| Formula | Space group | Functional | Single-crystal elastic constant C33 [GPa] |
|---|---|---|---|
| orthorhombic SrMgGeO₄ | Imma, #74 | ML-r2SCAN meta-GGA | 198 |
| triclinic Mo₂NiNb | P1, #1 | ML-r2SCAN meta-GGA | 363 |
| tetragonal Ga₅Rh₄Ni | P4/mmm, #123 | ML-r2SCAN meta-GGA | 253 |
| rhombohedral InDyS₂ | R3m, #160 | ML-r2SCAN meta-GGA | 69 |